Machine-learning estimates, not calculations

compound & space group & system & theory & remark & +1/0 level relative to the VBM [eV] \\
\hline
HfZrO4 & Pc & Ti on the Hf sublattice next to Ge on the Hf sublattice, an ordered alloy & estimated HSE06 & shallow levels aren't counted & 0.67 \\